Estimated by a model fitted to DFT

When one H atom in an interstitial position as a nearest neighbour of C occupying one Hf site in HfZrO4 (Pc) (an ordered alloy) is calculated with ML-predicted HSE06 (remark: shallow levels aren't counted), the ε(-3/-5) above the valence band maximum is 5.21 eV.
When a nearest-neighbor pair of substitutional silicon on the aluminum sublattice and manganese substituting for aluminum in wurtzite AlN is calculated with estimated HSE06, the binding energy associated with Mn_Al(-1) + Si_Al(+1) → Mn_Al–Si_Al(0) is 0.67 eV.
We ran ML-estimated HSE06 on a vacancy left by a missing N atom immediately neighbouring a single La atom replacing Ga in wurtzite GaN and found that its binding energy with the Fermi level at the conduction band's bottom is 1.39 eV.
When the first-neighbour pair formed by Ag on the Hf sublattice and the Ni interstitial in m-HfO2 is calculated with ML-predicted HSE06, the defect-pair binding energy for Ag_Hf(-2) + Ni_i(+2) → Ag_Hf–Ni_i(0) is 2.41 eV.
We ran ML-estimated HSE06 on one Sn atom in place of a host Cd atom as a nearest neighbour of substitutional Be on the Cd site in zinc-blende CdTe and found that its binding energy (positive if they attract) (Fermi level at mid-gap) is 0.09 eV.
When Mo_int, q = +3 in β-Ga2O3 is calculated with estimated r2SCAN, the rate-limiting migration barrier is 1.45 eV.
When mobile interstitial Sr in the +2 charge state in ZnTe (F-43m) (zinc-blende) is calculated with surrogate HSE06, the migration barrier is 1.24 eV.
We ran surrogate HSE06 on Li at a site normally held by Zn adjacent to Si on the O sublattice in InGaZnO4 (P2/m) (an ordered alloy) and found that its binding energy (positive if they attract) (Li_Zn(-1) + Si_O(0) → Li_Zn–Si_O(-1)) is 0.22 eV.
We ran surrogate HSE06 on the first-neighbour pair formed by C at a site normally held by O and a single F atom replacing O in hexagonal La2O3 (remark: shallow levels aren't counted) and found that its position of the +7/+5 level above the VBM is 2.33 eV.
When vanadium at an interstitial site next to a Zn substitutional on Mg in cubic MgO (magnesium oxide) (Fm-3m) is calculated with ML-predicted HSE, the pairing energy (positive = bound) for Zn_Mg¹⁻ + vanadium_i⁰ ⇌ (Zn_Mg-vanadium_i)¹⁻ is 1.29 eV.
When a single Mn atom replacing Ge in the first coordination shell of Y at a site normally held by Ge in alpha-quartz GeO2 is calculated with estimated HSE06 (remark: shallow levels aren't counted), the ε(-1/-2) referenced to the valence band edge is 4.79 eV.
When the 1NN complex of Be on the Sr sublattice with Mg at a site normally held by Ti in antiferrodistortive SrTiO3 is calculated with ML-estimated HSE06, the binding energy when E_F lies at mid-gap is 0.12 eV.
We ran ML-predicted HSE06 on the nearest-neighbour configuration of B occupying one Si site and Sn on the Si sublattice in β-Si3N4 (P63/m) and found that its binding energy with pair and constituents neutral is 0.32 eV.
When a complex of a P_Ge substitution and a Li atom at an interstitial site in SiGe, ordered as zinc blende (the real alloy is random) is calculated with surrogate HSE06, the binding energy (positive if they attract) (P_Ge(+1) + Li_i(+1) → P_Ge–Li_i(+2)) is -0.43 eV.
When Ga substituting for Cu directly beside the Ge_Cu substitutional defect in cuprite Cu2O is calculated with estimated HSE06, the binding energy of the complex formed via Ga_Cu(0) + Ge_Cu(0) → Ga_Cu–Ge_Cu(0) is 0.19 eV.
We ran ML-HSE06 on interstitial Li beside a missing Y atom in cubic Y2O3 (Ia-3) (remark: shallow levels aren't counted) and found that its +2/+1 level, VBM-referenced is 0.58 eV.
We ran ML-estimated HSE06 on the nearest-neighbour pair of an interstitial F atom and Al substituting for Si in 4H-SiC and found that its binding energy (positive if they attract) (between neutral defects) is 2.75 eV.
We ran ML-HSE06 on Al in place of one Si atom paired with Cd substituting for Si in low quartz (SiO2) and found that its fixed-charge binding energy (q = +1) is 1.17 eV.
We ran ML-predicted r2SCAN on the interstitial Cr atom in the 0 charge state in C (Fd-3m) (diamond-cubic) and found that its energy barrier for diffusion (excluding formation) is 2.66 eV.
We ran surrogate HSE06 on oxygen in place of one silicon atom paired with a lithium interstitial in c-Si and found that its binding energy (positive if they attract) (between neutral defects) is 1.4 eV.
We ran estimated HSE06 on substitutional Sn on the Al site immediately neighbouring the O monovacancy in α-Al2O3 (R-3c) (remark: shallow levels aren't counted) and found that its thermodynamic charge transition level (-2/-3) from the valence band is 7.76 eV.
We ran ML-predicted HSE06 on a complex of the C-on-N substitution and the Ag-on-B substitution at nearest-neighbour separation in h-BN (P63/mmc) (remark: shallow levels aren't counted) and found that its transition level above valence band (-2/-3) is 4.86 eV.
When an extra, interstitial Ni atom beside Si in place of one Zr atom in m-ZrO2 is calculated with ML-estimated HSE06, the binding energy associated with Si_Zr(0) + Ni_i(0) → Si_Zr–Ni_i(0) is 1.22 eV.
When strontium in place of one molybdenum atom next to tantalum on the molybdenum site in 2H-MoS2 is calculated with estimated HSE06 (remark: shallow levels aren't counted), the thermodynamic -1/-2 level above the valence band is 0.82 eV.